Within ML-r²SCAN+rVV10, C$_{10}$H$_{26}$IKN$_2$O$_6$ (P6$_3$/mmc, No. 194) is found to have a m$_h$* of 12.8 m₀. Within an ML model of a dielectric-dependent hybrid+SOC, the lanthanum scandate/YLu$_{0.75}$Ga$_{0.25}$O$_3$ heterojunction, strained to SrTiO$_3$ (001) (remark: this method failed a lab check) is found to have a barrier height for electrons going from LaScO$_3$ to YGa$_{0.25}$Lu$_{0.75}$O$_3$ of 0.08 eV. potassium arsenide (Cccm, No. 66) was studied in ML-DFT-HSE06, where its electronic contribution to the dielectric constant equals 5.83. The (011) surface plane of Ti$_4$CrAu$_3$ (P2$_1$, No. 4) was studied in an ML model of the study of adsorption in HSE06+D4 (starting from r²SCAN's structures), where its H* adsorption energy ΔE$_{ads}$ (hybrid DFT, HSE06+D4) equals -1.12 eV.